Output of a DFT surrogate for known or invented materials:

rhombohedral CaBaO₃ [R3̄], Ba vacancy migration, ion charge: 2, path: the easiest
functional: ML-HSE06 on a learned potential's paths
activation barrier for hopping: 1.10 eV

bilayer ZrI₂
functional: ML-r2SCAN+rVV10
remark: this method failed a lab check
work of adhesion (Wad): 0.250 J/m²

monoclinic HgAg₂GeSeS₃ [Cm]
functional: ML-r²SCAN
electron band mass: 0.120 mₑ

F-43m CdS(110) on I4/mmm Ba2ZrS4(001)
functional: ML-r2SCAN+rVV10 with HSE06 band edges
ΔEv (CdS relative to Ba₂ZrS₄): -0.10 eV

rhombohedral Bi₆AgIr [R3̄]
functional: ML-r2SCAN+rVV10
bulk modulus B: 57 GPa

Ba2Te7PdCl4 [Pnnm]
functional: ML-r2SCAN+rVV10
hole effective mass: 0.90 mₑ

orthorhombic BaTa₂O₆ (barium metatantalate) [Pbam], O vacancy migration, ion charge: -2, path: the easiest
functional: ML-HSE06 on a learned potential's paths
activation barrier for hopping: 0.61 eV

LuZn2Cu2Rh [I222]
functional: ML-LDA
bulk modulus B: 146 GPa